Source of all values: a machine-learned model estimating the named method's output, not calculations or measurements. Some random noise has been added.

The estimated r2SCAN+rVV10 functional places the work of separation after relaxation for the NiAl(110)/Y-ended aluminium diboride-type YB2(0001) junction incorporating an amount of F equivalent to 0.56 ML (remark: this method has passed no lab check, and failed one on pairs that react) at 0.33 J/m².
For the interface between Rh(111) and WO3(010) (monoclinic tungsten trioxide structure) containing Si at 0.35 monolayer coverage (remark: this method failed a lab check: a work of adhesion's change between two substrates), the interfacial work of separation (both surfaces relaxed, impurity retained by the one that binds it more strongly) expected from estimated r2SCAN+rVV10 is 1.5 J/m².
[estimated r2SCAN+rVV10] The interfacial work of separation (both surfaces relaxed, impurity retained by the one that binds it more strongly) for TiAl(101) in contact with rock salt-type CaO(001) across an interface containing a sheet density of 1.0e15 C atoms per cm² (remark: this method failed a lab check: a work of adhesion's change between two substrates) is 1.8 J/m2.
Q: What is the estimated r2SCAN film-substrate work of separation (including relaxation, with the impurity remaining on the surface where it is more stable) for the Pd(001)/PbF2(111) (fluorite structure) junction incorporating B impurities at 1.2e15 cm⁻² (remark: not checked against measurements)? A: 0.2 J/m².
Property: separation energy per unit area (after relaxation, impurity kept on the side that minimizes the energy); system: Sb(0001) in contact with ZrO2-ended BaZrO3(001) (cubic perovskite structure) across an interface containing 0.38 ML of Cl (remark: this method failed a lab check: a work of adhesion's change between two substrates); estimated r2SCAN+rVV10 value: about 0.5 J/m2.
With estimated r2SCAN, the relaxed interfacial work of separation for Ta-ended TaN(0001) (tungsten carbide structure) covered first with 9.6e14 atoms/cm² of N and then with Ag(111) (remark: not checked against measurements) is 0.78 J/m2.
The impurity-modified work of separation that estimated r2SCAN assigns to an interface holding N at an areal density of 13.0 nm^-2 between Co(0001) and molybdenum disilicide-type MoSi2(001) (remark: not checked against measurements) is 2.09 J/m2.
Checked the estimated r2SCAN relaxed work of separation (impurity left on the energetically preferred surface) for Cr(110) bonded to VC(001) (rock salt structure) with a sheet density of 9.1e14 S atoms per cm² in between (remark: not checked against measurements) and got 0.2 J/m2.
This section concerns a layer of Ti(0001) on a substrate of HfC(001) (rock salt structure) with 0.40 ML of S sandwiched between them (remark: not checked against measurements), whose relaxed adhesion energy (work per area to split the interface, minimized over which surface keeps the impurity) in estimated r2SCAN is 1.4 J/m2.
The estimated r2SCAN prediction for the relaxed work of separation of Sn(100) on wurtzite-type ZnO(10-10) with O impurities at 1.2e15 cm⁻² between them (remark: not checked against measurements) is about 0.3 J/m2.
